Calculated results with some random noise added

| Compound | Space group | System | Theory | Remark | Result |
|---|---|---|---|---|---|
| hafnium zirconate (HfZrO4) | Pc | magnesium-nitrogen pair (Mg_Hf–N_O), an ordered alloy | approximate HSE06 | - | (+3/+2) charge transition level below the CBM 4.13 eV |
| gallium mononitride (GaN) | - | aluminum-fluorine pair (Al_Ga–F_N) | approximate HSE06 | - | (+2/0) charge transition level below the CBM 0.65 eV |
| C-type scandium sesquioxide | - | zirconium-vacancy pair (Zr_Sc–V_O) | approximate HSE06 | at or just beyond a band edge in HSE06 | (−2/−3) charge transition level below the CBM -0.4 eV |
| Si2N2O | Cmc21 | vacancy of O next to a vacancy of Si | approximate HSE06 | - | (0/−1) charge transition level below the CBM 4.26 eV |
| α-aluminum(III) oxide | R-3c | fluorine-hydrogen pair (F_O–H_i) | approximate HSE06 | a lower state of F_O–H_i(+3) may be missing | (+3/+2) charge transition level below the CBM 8.21 eV |
| wurtzite AlN | P63mc | Mg on Al's site next to O on N's site | approximate HSE06 | - | (+1/0) charge transition level below the CBM 6.02 eV |
| polar orthorhombic hafnium(IV) oxide | Pca21 | silicon-titanium pair (Si_Hf–Ti_Hf) | approximate HSE06 | the host may rearrange around Si_Hf–Ti_Hf(+2) | (+2/+1) charge transition level below the CBM 5.3 eV |
| baddeleyite (zirconium(IV) oxide) | - | nitrogen-yttrium pair (N_O–Y_Zr) | approximate HSE06 | N_O–Y_Zr(+6) has rearranged away from the named sites; the host may rearrange around N_O–Y_Zr(+6); N_O–Y_Zr(+6) may not be converged | (+6/+4) charge transition level below the CBM 4.8 eV |